These calculated values have been blurred a little, so none is exact.

For reference, the approximate r2SCAN+rVV10 with HSE06 band edges conduction band offset of the top layer with respect to the bottom layer for a PtS2/PtSSe heterobilayer is -0.13 eV.
Approximate r2SCAN+rVV10 with HSE06 band edges conduction band offset of the top layer with respect to the bottom layer for a CdI2/MoSSe heterobilayer: about 0.3 eV.
For the conduction band offset of the top layer with respect to the bottom layer of SnS2 on HfNBr, approximate r2SCAN+rVV10 with HSE06 band edges yields -0.98 eV.
The approximate r2SCAN+rVV10 with HSE06 band edges number for the conduction band offset of the top layer with respect to the bottom layer of a WSTe/WS2 heterobilayer is 1.18 eV.
Approximate r2SCAN+rVV10 with HSE06 band edges puts the conduction band offset of the top layer with respect to the bottom layer for a W0.25Mo0.75S2/PtSeTe heterobilayer at about 0.1 eV.
When MoSi2N4 on BiI3 is treated with approximate r2SCAN+rVV10 with HSE06 band edges, the conduction band offset of the top layer with respect to the bottom layer is 1.18 eV.
For a ZrSe2/WTeS heterobilayer, the approximate r2SCAN+rVV10 with HSE06 band edges conduction band offset of the top layer with respect to the bottom layer is about -0.56 eV.
Question: For a HfSeS/MoSi2N4 heterobilayer, what is the conduction band offset of the top layer with respect to the bottom layer in approximate r2SCAN+rVV10 with HSE06 band edges? Answer: about -1.13 eV.
